{"formula": "amorphous SiO2/HfO2 stack with an oxide layer whose cations are 75% actinium and 25% europium", "xc": "ML-r²SCAN", "remark": "a learned potential made the glass; this method failed a lab check; the HfO2 is largely crystalline", "Vth change [V]": -0.59}
{"formula": "amorphous Al46Si30Ta24 oxide", "xc": "ML-r²SCAN", "remark": "a learned potential made the glass", "predicted bandgap with tail states [eV]": 3.8}
{"formula": "Au(111)/CaCO3(10−14) (calcite type) interface", "xc": "ML-r2SCAN+rVV10", "remark": "this method failed a lab check", "work of separation [J m-2]": 0.5}
{"formula": "CoNbSi metallic glass (atomic ratio Co:Nb:Si = 69:21:10)", "xc": "ML-r²SCAN", "remark": "a learned potential made the glass", "volumetric mass density [g cm⁻³]": 8.5}
{"formula": "TiC deposited on GaSb(100)", "xc": "ML-r²SCAN", "specific interface energy γi [J m-2]": 1.1}
{"formula": "Pb(111)/Ru-terminated RuSi(111) (caesium chloride type) interface", "xc": "ML-r2SCAN+rVV10", "remark": "this method failed a lab check", "work of separation [J m-2]": 1.7}
{"formula": "iron molybdenum oxide Fe2MoO6", "sg": "P21/c", "xc": "ML-r2SCAN+U", "heat of formation [eV per atom]": -1.7}
{"formula": "β-AlGaO3/β-(In0.125Ga0.875)2O3 interface, strained to β-In0.25Ga1.75O3 (001)", "xc": "an ML model of a dielectric-dependent hybrid + SOC", "remark": "this method failed a lab check", "conduction-band offset (β-In0.25Ga1.75O3 minus β-AlGaO3) [eV]": -1.0}
{"formula": "Mn3Ta7O20", "sg": "Cmm2", "xc": "ML-r²SCAN", "shear modulus [GPa]": 84}
{"formula": "lanthanum manganese iron oxide LaMnFeO6", "sg": "C2/c", "xc": "ML-r2SCAN+U and HSE06", "εs": 22}
{"formula": "yttrium manganese oxide Y5MnO3", "sg": "Pbcm", "xc": "ML-r²SCAN", "predicted band gap Eg [eV]": 0.0}
{"formula": "V deposited on β-Ga2O3(001)", "xc": "ML-r2SCAN with HSE06 band edges", "remark": "this method failed a lab check", "barrier height ΦBn [eV]": 0.0}